Sample: Gd4SiC4. Known ML-estimated bulk modulus B: 105 GPa.
The ML-estimated bulk modulus of CsP has a value of 16.3 GPa.
"Y0.992Pr0.008As0.99P0.01O4","ML-estimated bulk modulus","120 GPa"
# room-temperature ML-estimated bulk modulus for KBaGeNO6
value = '40.1 gigapascals'
Re: ML-estimated incompressibility of LaP7SeO21
It's 47.7 gigapascals.
Answer: the room-temperature ML-estimated bulk modulus B of AuGe is 79 GPa.
fwiw the ML-estimated bulk modulus B of Cr2GeO4 is 160 GPa
OK so N3SrZn has an ML-estimated bulk modulus of 79 GPa.